Estimated by a model fitted to DFT

{"formula": "P21/c Ag2SiS3(10-1) on Fd-3m Ag2MoO4(111)", "xc": "estimated r2SCAN+rVV10", "work of separation [J/m²]": 0.67}
{"formula": "TiN(001) on MoC(10−10) (tungsten carbide structure)", "xc": "estimated r2SCAN+rVV10", "remark": "this method has passed no lab check, and failed one on pairs that react", "work of separation [J/m²]": 2.3}
{"formula": "AlNbO4(110)/BaNb2O6(010) interface", "xc": "estimated r2SCAN+rVV10", "work of separation [J/m²]": 1.4}
{"formula": "Cu3Al(100)/YNi2(111) interface", "xc": "estimated r2SCAN+rVV10", "work of separation [J/m²]": 3.23}
{"formula": "P-3m1 ZrTe2(0001) on Cmcm YSi(001)", "xc": "estimated r2SCAN+rVV10", "work of separation [J/m²]": 0.9}
{"formula": "TaSi2(0001)/ZnSe(111)B interface", "xc": "estimated r2SCAN+rVV10", "remark": "this method failed a lab check: work of separation", "work of separation [J/m²]": 1.26}
{"formula": "LiCl(100)/BaSnF6(10-10) interface", "xc": "estimated r2SCAN+rVV10", "work of separation [J/m²]": 0.34}
{"formula": "ZrGeO4(001)/SrIn2P2(0001) interface", "xc": "estimated r2SCAN+rVV10", "work of separation [J/m²]": 1.25}
{"formula": "NiMnSb(111)/Cu3AsS4(010) interface", "xc": "estimated r2SCAN+rVV10", "remark": "this method failed a lab check: work of separation", "work of separation [J/m²]": 2.56}
{"formula": "hexagonal ZnS(10-10) [4H polytype]/c-BN(110) interface", "xc": "estimated r2SCAN+rVV10", "work of separation [J/m²]": 0.47}
{"formula": "YbSi2(11-20)/Hf3Te2(001) interface", "xc": "estimated r2SCAN+rVV10", "work of separation [J/m²]": 0.57}
{"formula": "CaF2(110)/LaGaO3(001) interface", "xc": "estimated r2SCAN+rVV10", "work of separation [J/m²]": 1.17}